Estimates for ideal, clean interfaces

TmOI (001) on a Ge (110) substrate by estimated r2SCAN+rVV10 -> work of separation 0.34 J/m²
BeSe (110) on a LiB3O5 (100) substrate by estimated r2SCAN+rVV10 -> work of separation 1 J/m²
Ti3SiC2 (0001) on a TaN (10-11) (P-6m2) substrate by estimated r2SCAN+rVV10 -> work of separation 4.06 J/m²
Be(0001) on RhSi(110) (FeSi structure) by estimated r2SCAN+rVV10 (remark: this method has passed no lab check, and failed one on pairs that react) -> work of separation 2.58 J/m²
hexagonal Co (10-10) on a Ti4O5 (100) substrate by estimated r2SCAN+rVV10 -> work of separation 3.51 J/m²
MoP (10-10) on a Cr3C2 (001) substrate by estimated r2SCAN+rVV10 -> work of separation 3.8 J/m²
Sr (0001) on an Au (100) substrate by estimated r2SCAN+rVV10 -> work of separation 2.53 J/m²
WB (001) on a CuSbS2 (001) substrate by estimated r2SCAN+rVV10 (remark: this method failed a lab check: work of separation) -> work of separation 1.47 J/m²
Ag3Sn (100) on a FeNi (100) substrate by estimated r2SCAN+rVV10 -> work of separation 2.86 J/m²
P-3m1 MgI2(0001) on Fm-3m BaTe(100) by estimated r2SCAN+rVV10 -> work of separation 0.21 J/m²
CaZrO3 (001) on an orthorhombic SrZrO3 (001) substrate by estimated r2SCAN+rVV10 -> work of separation 3.13 J/m²
Cr3C2 (001) on a ZnGeP2 (100) substrate by estimated r2SCAN+rVV10 (remark: this method failed a lab check: work of separation) -> work of separation 3.06 J/m²